Estimates, from a fitted model

For each compound: ML-estimated electrical resistivity [μΩ cm]; ML-estimated linear thermal expansion coefficient [10⁻⁶/K]; ML-estimated energy of formation [eV per atom]; ML-estimated bulk modulus [GPa]
PdNb8 [I4/mmm, No. 139]: 28.3 7.8 -0.10 190
Ce0.25Nd0.75: 85 11 -0.05 30.6
LaCu12.09Si0.91: 22.3 15 -0.12 121
NiYbGe3: 44.0 14 -0.54 93
Li2Ca3 [P42/mnm, No. 136]: 14.1 32 -0.05 16.1
MgB1.94C0.06: 13.5 6.7 -0.23 145
Nd4NbSn: 187 12 -0.37 51
Mo0.97W0.03 [Im-3m, No. 229]: 5.5 5.2 -0.03 268